Estimates from a network trained on simulations for possibly hypothetical materials (not simulated directly):

[ML-PBEsol with spin–orbit coupling] NiAgZnBi₂ [#1]: electrical resistivity at 300 K = 37.1 uOhm cm